{"formula": "YAlO₃ (010)–Nb (110) interface", "xc": "ML-r2SCAN+rVV10 with HSE06 band edges", "ΦBn [eV]": 3.40}
{"formula": "amorphous Sb84Ti16 oxynitride with 18% N", "xc": "ML-r²SCAN", "remark": "a learned potential made the glass", "energy of formation (E_form) [eV atom⁻¹]": -1.63}
{"formula": "YPtCuAl₂", "sg": "I4mm, #107", "xc": "ML-r²SCAN", "estimated electronic band gap [eV]": 0.00}
{"formula": "YCuO₂F", "sg": "Cc, #9", "xc": "ML-r2SCAN+rVV10", "ΔHf [eV atom⁻¹]": -2.76}
{"formula": "C₁₃H₁₀P₂O₃", "sg": "P1̄, #2", "xc": "ML-r2SCAN+rVV10", "mh* [m_0]": 8.2}
{"formula": "CaLaTe₃", "sg": "P3, #143", "xc": "ML-r2SCAN+rVV10", "ħω_p [eV]": 1.88}
{"formula": "orthorhombic GeS (100)/cubic SnF₃ (110)", "xc": "ML-r2SCAN+rVV10 with HSE06 band edges", "VBO (film relative to the substrate) [eV]": 2.58}
{"formula": "Co₄GeP₃", "sg": "Pm, #6", "xc": "ML-r²SCAN", "modulus of rigidity (G) [GPa]": 117}